formula; theory; remark; Schottky barrier to the conduction band [eV]
WB2 contact to ZnO(000-1); ML-r²SCAN with HSE06 band edges; this method failed a lab check; -0.23